These calculated values have been blurred a little, so none is exact

approximate DFT-HSE06 run on ordered Hf0.5Zr0.5O2 in Pc, monoclinic, Mg_Hf–La_Zr complex, chemically ordered alloy (remark: the host may rearrange around La_Zr–Mg_Hf(+1); the host may rearrange around Mg_Hf(+1); a lower state of Mg_Hf(+1) may be missing) finished: pairing energy (energy cost of separating the pair) for La_Zr⁰ + Mg_Hf⁺ ⇌ (La_Zr-Mg_Hf)⁺ = 0.84 eV